Properties predicted by machine learning for known or invented materials (not calculations).

With ML-r2SCAN meta-GGA, we obtain for KNa₂CuGe₃Si [Pmn2₁] a ΔEf of -0.1 eV per atom. With ML-r2SCAN meta-GGA, we obtain for Ca24Cd7PbO32 [R3m] a bulk modulus B0 of 117 GPa. With ML-HSE06 hybrid DFT, we obtain for Sc₂BiP [R3̄m] an estimated bandgap energy of 0.0 eV. With ML-r²SCAN with HSE06 band edges, we obtain for NbS in contact with AlGaAs₂(001) (remark: this method failed a lab check) a ΦBn of 1.0 eV. Calculations on the (102) surface plane of ZnBeS₂ [I4̄2d] with ML-r2SCAN meta-GGA yield an IP of 6.6 eV. With ML-r2SCAN meta-GGA, we obtain for SrCuTeF [P4/nmm] (remark: without LO-TO splitting) a highest-frequency Γ mode without LO–TO splitting of 265 cm^-1. Calculations on Pt7Te2 [R32] with ML-r2SCAN meta-GGA yield a G of 35 GPa. Calculations on amorphous W59Zr25B16 with ML-r2SCAN meta-GGA (remark: a learned potential made the glass) yield a ΔEf of 0.2 eV per atom. With ML-HSE06+D3, we obtain for HfP₂IBr [C2] an estimated bandgap energy of 1.5 eV. With ML-r²SCAN+rVV10, we obtain for Cd(0001)/K-terminated cubic perovskite-type KMgF₃(001) (remark: this method failed a lab check) a separation work of 0.3 J m⁻². Calculations on amorphous As27Si11Se36Te26 with ML-r²SCAN+D3 (remark: a learned potential made the glass) yield a formation energy E_f of -0.1 eV per atom. Calculations on CaBi₂HfO₆ [R3] with ML-r2SCAN meta-GGA yield an electron band mass of 1.0 mₑ. Calculations on monolayer α-In2Se3 (tetrahedral In down) on TiN(110) with ML-r²SCAN+rVV10 with HSE06 band edges (remark: this method failed a lab check) yield a ΦBn of 0.3 eV. Calculations on Ti₀.₃₉Bi₀.₂₆Ta₀.₂₄Zr₀.₁₁O₁.₉₉ glass with ML-r²SCAN+rVV10 (remark: a learned potential made the glass) yield an elastic modulus of 92 GPa. With an ML model of a dielectric-dependent hybrid+SOC, we obtain for a β-AlGa₀.₇₅In₀.₂₅O₃/β-Ga₁.₇₅In₀.₂₅O₃ heterostructure (substrate: β-In₀.₂₅Ga₁.₇₅O₃(001)) (remark: this method failed a lab check) a conduction band offset Ec(β-In₀.₂₅Ga₁.₇₅O₃) − Ec(β-AlIn₀.₂₅Ga₀.₇₅O₃) of -0.7 eV. Calculations on a dilute Pd solute in W [Im-3m] with ML-r2SCAN meta-GGA yield a solution energy E_sol (elemental solute reference) of 1.5 eV.